ML-r²SCAN gives Al₉W₄Ga in P6₃/mmc a transverse elastic wave velocity vt of 3.47 km/s.
ML-r²SCAN+U+rVV10 predicts that Cs₃Np₂Br₉ in R3̄c has a transverse elastic wave velocity vt of 1.191 km/s.
ML-r²SCAN predicts that Sc₂Ti₅InCu in P6₃/mmc has a transverse elastic wave velocity vt of 3.11 km/s.
ML-r²SCAN predicts that Hf₃CoZn₂Ge₃ in P6̄2m has a transverse elastic wave velocity vt of 2.66 km/s.
ML-r²SCAN gives Zr₂MnPdAs₂ in I4̄2d a transverse elastic wave velocity vt of 2.77 km/s.
ML-r²SCAN predicts that La9CuAg2PtAu2 in R-3m has a transverse elastic wave velocity vt of 1.37 km/s.
ML-r²SCAN gives KSiAs₂S₇ in C2 a transverse elastic wave velocity vt of 1.79 km/s.
ML-r²SCAN gives CoTaCr₄ in F4̄3m a transverse elastic wave velocity vt of 2.95 km/s.
ML-r²SCAN predicts that Sr₃Pd₇Si₂ in R3̄m has a transverse elastic wave velocity vt of 2.15 km/s.
ML-r²SCAN predicts that Na₂GeMoO₆ in P3̄1c has a transverse elastic wave velocity vt of 3.03 km/s.
ML-r²SCAN+rVV10 gives As₁₈H₃₆N₈Au₈S₂ in P1̄ a transverse elastic wave velocity vt of 1.26 km/s.
ML-r²SCAN gives Y₄GaCSb in Cmcm a transverse elastic wave velocity vt of 2.97 km/s.
ML-r²SCAN gives MgZr6BiAs in Cmmm a transverse elastic wave velocity vt of 2.57 km/s.
ML-r²SCAN predicts that Fe₂Mn₂Ir₂C in I4/mmm has a transverse elastic wave velocity vt of 2.88 km/s.
ML-r²SCAN predicts that Zr2Ta2Ru in I4/mmm has a transverse elastic wave velocity vt of 2.38 km/s.
ML-r²SCAN gives Fe₅SnSb in P4/mmm a transverse elastic wave velocity vt of 2.25 km/s.
ML-r²SCAN+rVV10 predicts that Ga₄TeSe₃ in P6₃mc has a transverse elastic wave velocity vt of 1.92 km/s.
ML-r²SCAN+U predicts that Cs₂Co(SeO₃)₂ in C2/m has a transverse elastic wave velocity vt of 2.02 km/s.
ML-r²SCAN predicts that V₆Pt₅W₉ in P4̄m2 has a transverse elastic wave velocity vt of 2.78 km/s.
ML-r²SCAN gives HfSn3O8 in Pmmm a transverse elastic wave velocity vt of 3.67 km/s.
ML-r²SCAN predicts that Ti₂FeAg in P4/mmm has a transverse elastic wave velocity vt of 2.61 km/s.
ML-r²SCAN+rVV10 predicts that AsMo₆Zn₆ in C2/m has a transverse elastic wave velocity vt of 2.93 km/s.
ML-r²SCAN predicts that Nb₅Mn₄Pd in P4/mmm has a transverse elastic wave velocity vt of 2.89 km/s.
ML-r²SCAN predicts that MgRu₂O₆ in P3 has a transverse elastic wave velocity vt of 4.30 km/s.
ML-r²SCAN gives AuNbRu in Cmcm a transverse elastic wave velocity vt of 2.14 km/s.
ML-r²SCAN+rVV10 gives Ni(N₂H₄)₃(NO₃)₂ in P3̄c1 a transverse elastic wave velocity vt of 2.32 km/s.
ML-r²SCAN predicts that Sr2In3Ir3Au16 in I4/m has a transverse elastic wave velocity vt of 1.35 km/s.
ML-r²SCAN+rVV10 predicts that C₁₅H₁₀CsNO₅ in P2₁ has a transverse elastic wave velocity vt of 1.68 km/s.
ML-r²SCAN gives Y₃InSe₆ in Cmc2₁ a transverse elastic wave velocity vt of 2.24 km/s.
ML-r²SCAN predicts that V₄Fe₁₄Co₈Mo in Immm has a transverse elastic wave velocity vt of 3.39 km/s.
ML-r²SCAN+U predicts that Hg2YF5 in Pbam has a transverse elastic wave velocity vt of 1.68 km/s.
ML-r²SCAN gives Ga₅Cu₂C₃ in P6/mmm a transverse elastic wave velocity vt of 3.13 km/s.